BiNaKCs (P-3m1, trigonal), (0001) surface, from the bulk band edges by ML-r2SCAN+rVV10 => ionization energy 2.0 eV
Ga2ZnTeS3 (P2/m, monoclinic), (20-1) surface, from the bulk band edges by ML-HSE06 hybrid DFT => ionization energy 6.3 eV
Cu3Zn2VTe2S4 (P21/c, monoclinic), (10-1) surface, from the bulk band edges by ML-r2SCAN meta-GGA => ionization energy 5.1 eV
BeGaAlO4 (Pnma), (001) surface, from the bulk band edges by ML-HSE06 hybrid DFT => ionization energy 8.4 eV
Cs5SnPPb9 (I4mm, tetragonal), (001) surface, from the bulk band edges by ML-r2SCAN meta-GGA => ionization energy 2.7 eV
α-PbO2-type zinc(II) fluoride, (001) surface, from the bulk band edges by ML-r2SCAN meta-GGA => ionization energy 8.8 eV
GaBSe3 (Cc, monoclinic), (010) surface, from the bulk band edges by ML-HSE06 hybrid DFT => ionization energy 5.9 eV
In2BeN2 (R-3m, rhombohedral), (10-11) surface, from the bulk band edges by ML-r2SCAN meta-GGA => ionization energy 4.8 eV